These calculated values have been blurred a little, so none is exact.

The approximate HSE06 hybrid DFT number for the (−3/−1) defect level above the top of the valence band of a nearest-neighbor Ba_Hf–Al_Hf pair in monoclinic hafnia (P21/c, No. 14) (remark: the host may rearrange around Al_Hf–Ba_Hf(-1)) is about 3.12 eV.
Within approximate HSE06 hybrid DFT, the metastable (−1/0) defect level above the top of the valence band for Mg on Hf's site next to Mg on Hf's site in HfZrO4 (Pc, an ordered alloy) (remark: the host may rearrange around Mg_Hf–Mg_Hf(0)) comes to about 1.7 eV.
Within approximate HSE06 + spin-orbit coupling, the segregation energy relative to the bulk for the As-doped a-Ti0.50(Si,Ge)0.50/Si0.5Ge0.5 contact (sample 11, dopant on Ge site 3 in plane 2, with 1 Ge and 3 Si neighbors) comes to about -0.8 eV.
The approximate r2SCAN+rVV10 with HSE06 band edges number for the conduction-band offset (GeBi2Te4 minus GaS) of a GeBi2Te4/GaS van der Waals heterostructure is -1.27 eV.
The valence-band offset (MoO3 minus GeS) for a GeS/MoO3 van der Waals heterostructure (remark: unreliable, as it has next to no gap; this method failed a lab check: barrier for holes), according to approximate r2SCAN+rVV10 with HSE06 band edges, is about -2.3 eV.
Within the approximate HSE06 hybrid DFT approximation, the Eb for neutral defects (energy cost of separating the pair) for Al on Si's site next to interstitial Li in α-quartz SiO2 (P3221) takes the value 7.2 eV.
Property: unrelaxed Wad; system: a-HfO2 with a crystalline AlV metal gate, with 4.5 interfacial O atoms per nm² (remark: a learned potential made the glass); approximate r2SCAN meta-GGA value: 2.45 J m-2.
Within approximate r2SCAN+rVV10 with HSE06 band edges, the conduction-band offset (Ga2Se3 minus ZnSe) for Ga2Se3(010) on ZnSe(110) comes to about -0.38 eV.
Based on approximate r2SCAN meta-GGA, the segregation free energy at grain boundaries (ΔF_seg) for Zn in Pd at 900 K is estimated at 0.00 eV.
Approximate r2SCAN+rVV10 with HSE06 band edges puts the valence-band offset (SnSb2Te4 minus ZnPS3) for a ZnPS3/SnSb2Te4 van der Waals heterostructure (remark: this method failed a lab check: barrier for holes) at 1.4 eV.
The approximate r2SCAN meta-GGA energy change on moving the impurity from bulk silicon to the interface for B substituting for Si at the interface between GaP and the Si(001) substrate (impurity sheet density 0.84×10¹⁴ cm⁻²) is -0.22 eV.
